Surrogate-model predictions

| crystal | symmetry | case | method | remark | result |
|---|---|---|---|---|---|
| corundum aluminum(III) oxide | R$\bar{3}$c | interstitial nickel diffusion, q=+3 | surrogate r2SCAN | - | migration barrier 3.41 eV |
| polar orthorhombic hafnium(IV) oxide | Pca2$_1$ | manganese replacing hafnium neighboring carbon replacing oxygen | ML-estimated HSE06 | shallow levels aren't counted | transition level below conduction band (+1/0) 2.51 eV |